Properties predicted by machine learning for possibly hypothetical materials.

## non-crystalline Si0.51Al0.34Sc0.15Ox
ML-r2SCAN results
remark: a learned potential made the glass
formation energy per atom: -3.08 eV atom⁻¹